A fitted model's guesses (not calculations).

| Compound | Space group | Functional | Effective mass of holes [m0] |
|---|---|---|---|
| Rb3CdGe2Cl9 | P-3m1 | ML-r²SCAN+rVV10 | 0.52 |
| SrCd(SbO4)(OH) | P212121 | ML-r2SCAN meta-GGA | 3.9 |
| LaGa$_{2}$AlS$_{6}$ | C2/c, no. 15 | ML-r2SCAN meta-GGA | 1.27 |
| ZnCdAg$_{4}$SnGeTe$_{8}$ | P1, no. 1 | ML-r²SCAN+rVV10 | 0.50 |
| Cs$_{4}$Pd(PO$_{4}$)$_{2}$ | I$\bar{4}$, no. 82 | ML-r2SCAN meta-GGA | 16.1 |
| SiAs$_{4}$Te$_{7}$ | P$\bar{3}$m1, no. 164 | ML-r²SCAN+rVV10 | 0.201 |
| K3La(AsO4)2 | P21 | ML-r2SCAN meta-GGA | 15.1 |
| Li$_{3}$Ni$_{2}$Fe$_{2}$O$_{8}$ | P$\bar{1}$, no. 2 | ML-r²SCAN+U | 1.93 |
| Li$_{2}$ZnTi$_{3}$O$_{8}$ | P2$_{1}$3, no. 198 | ML-r2SCAN meta-GGA | 5.9 |
| Tl2SnP2O6 | P-3m1 | ML-r²SCAN+rVV10 | 1.28 |
| K3NbF8 | P63mc | ML-r2SCAN meta-GGA | 13.3 |
| K2MnCl5 | Cm | ML-r²SCAN+U+rVV10 | 3.4 |